Output of a DFT surrogate for materials that may not exist.

Calculations on TiCa2Rh6PtB2 (space group R-3m) with ML-DFT (r2SCAN) yield an ε2 at 1.5 eV excluding the intraband (Drude) term of 27.7.
With ML-DFT (r2SCAN), we obtain for NbNi4Al3 (space group P4/mmm) an ε2 at 1.5 eV excluding the intraband (Drude) term of 12.9.
With ML-DFT (r2SCAN), we obtain for ScNi4Pt (space group F-43m) an ε2 at 1.5 eV excluding the intraband (Drude) term of 33.2.
With ML-DFT (r2SCAN), we obtain for Ba2Ni3ZnGe4 (space group P-4m2) an ε2 at 1.5 eV excluding the intraband (Drude) term of 16.8.
With ML-DFT (r2SCAN), we obtain for Ta9Cu3Si3Pd (space group Pma2) an ε2 at 1.5 eV excluding the intraband (Drude) term of 29.7.
Calculations on BiSc6O4 (space group Cmcm) with ML-DFT (r2SCAN) yield an ε2 at 1.5 eV excluding the intraband (Drude) term of 18.1.
With ML-DFT (r2SCAN), we obtain for Tm2RuAl (space group P1) an ε2 at 1.5 eV excluding the intraband (Drude) term of 25.9.
Calculations on SrPd9Ga3 (space group C2/m) with ML-DFT (r2SCAN) yield an ε2 at 1.5 eV excluding the intraband (Drude) term of 23.1.